Estimated by a model fitted to DFT

| formula | theory | remark | ideal work of separation (W<sub>sep</sub>) [J m⁻²] |
|---|---|---|---|
| Pm-3m ScAl3(100) on P4/nmm LaOF(101) | estimated r2SCAN+rVV10 | this method failed a lab check: work of separation | 1.01 |